None of the values below was calculated or measured; each is a machine-learned estimate of what the named method would yield. Some random noise has been added.

We consider Cl on O's site next to Se on O's site in hexagonal La2O3 (P-3m1), for which the ML-predicted HSE binding energy Eb (neutral pair from neutral constituents, isolated defects minus complex) is about -0.9 eV.
Checked the ML-predicted r²SCAN interface segregation energy for a single Cr interstitial at the Ge(001) face beneath a layer of a-TiZrO₄ (remark: an idealized interface; a learned potential made the glass) and got about -2.1 eV.
Checked the ML-predicted HSE binding energy (neutral pair from neutral constituents, positive = bound) for the vacancy–nickel complex (V(Sb)–Ni(i)) in GaSb (gallium antimonide) and got 1.9 eV.
Next is a complex of an interstitial vanadium atom and an interstitial O atom in β-Si3N4, where ML-predicted HSE puts the E_b (energy released on pairing) for neutral pair from neutral constituents at 5.96 eV.
As for substitutional S on the Si site at the interface of SiGe(001) with an overlayer of Ti₃Rh₅ (relaxed from COD 1523696) (remark: an idealized interface), the segregation energy (final minus initial energy as the dopant leaves the semiconductor interior for the best interface site) with ML-predicted r²SCAN comes out at about -2.14 eV.
ML-predicted HSE | a complex of a missing silicon atom and an interstitial tantalum atom in zincblende Si<sub>0.5</sub>Ge<sub>0.5</sub> (F-43m, an ordered alloy) | binding energy of the complex (neutral pair from neutral constituents, positive if bound) | 2.3 eV
If you need the interfacial work of separation for Sb(0001) deposited over H at 0.43 monolayer coverage on Nb-terminated NbB₂(0001) (remark: not checked against measurements), ML-predicted r²SCAN gives about 1.2 J m-2.
